# ML estimates (not first-principles results)

We ran ML-r2SCAN+rVV10 on Ta2Te3 (No. 12) and found that its Drude plasma energy (maximum over directions) is 1.93 eV.